# A fitted model's guesses for possibly hypothetical materials

We ran ML-HSE06 with spin–orbit coupling on the ZnCdSe (Zn content 56.25%)/AlAsSb (Sb content 12.5%) heterojunction, coherently strained to (001)-oriented InP (remark: this method failed a lab check) and found that its E_v(Zn₀.₅₆₂₅Cd₀.₄₃₇₅Se) - E_v(AlAs₀.₈₇₅Sb₀.₁₂₅) is -0.7 eV. When amorphous GeSbTeSe (atomic ratio Ge:Sb:Te:Se = 9:8:21:62) is calculated with ML-r2SCAN+rVV10 (remark: a learned potential made the glass), the density ρ is 4.8 g/cc. When trigonal Sc₆CO₂ [P3̄1m, trigonal] is calculated with ML-GGA-PBEsol, the predicted band gap E_g is 0.0 eV. When trigonal Ca₂Rh₂Sn [P312, trigonal] is calculated with ML-r²SCAN, the predicted band gap E_g is 0.0 eV. We ran an ML model of the study of a defect (r2SCAN+rVV10, against HSE06's band edges) on the point defect Hᵢ in orthorhombic stannous sulfide [Cmcm, orthorhombic] (remark: further charges may be stable) and found that its defect formation energy at mid-gap under the most favorable growth conditions is 1.5 eV. We ran ML-r²SCAN on a (001) slab of orthorhombic Cs₄Ta₃Ni₃As₆ [C222, orthorhombic] and found that its surface energy σ is 0.1 J/m^2. When monoclinic MnCu₈P₁₄O [Cm, monoclinic] is calculated with ML-r2SCAN+rVV10, the predicted band gap E_g is 0.0 eV. When the interchange of one La atom and one Ru atom in orthorhombic Y₂Ru₃La₅ [Ibam, orthorhombic] (charge: 0) is calculated with ML-r²SCAN, the swap energy ΔE_swap for two nearby atoms is 2.6 eV. We ran ML-r²SCAN on HgMnGa4S8 [P-4] and found that its predicted band gap E_g is 2.2 eV. When P6₃/mmc Nb₄AlC₃(0001) deposited on P6₃mc CdS(0001)A is calculated with ML-r2SCAN+rVV10 (remark: this method failed a lab check), the separation work is 2.6 J/m^2. We ran ML-r2SCAN+rVV10 on C2/m MgV₂O₆(001) deposited on I4̄2d CdSnAs₂(110) (remark: this method failed a lab check) and found that its separation work is 0.4 J/m^2. We ran an ML model of the study of adsorption in HSE06+D4 (starting from r2SCAN's structures) on a (100) slab of tetragonal TmCu₁₅In₄ [I4₁/acd, tetragonal] and found that its E_ads of H₂O (HSE06+D4) is -0.9 eV. When F4̄3m YNiBi(110) deposited on P31c Si₃N₄(101̄0) is calculated with ML-r2SCAN+rVV10 (remark: this method failed a lab check), the separation work is 2.3 J/m^2. When amorphous Ta0.9Sc0.1O2.4 on InAlAs2 is calculated with ML-r2SCAN with hybrid band edges (remark: a learned potential made the glass; this method failed a lab check), the E_c(Ta₀.₉Sc₀.₁O₂.₄) - E_c(InAlAs₂) is 1.0 eV. When tetragonal CrSnSiO₆ [P4₂nm, tetragonal] is calculated with ML-HSE, the electronic part of the relative permittivity (ε_el) is 5.2. When the InAs(110)/Nb₅Si₃ interface is calculated with ML-r²SCAN, the specific interface energy γ_i is 1.2 J/m^2.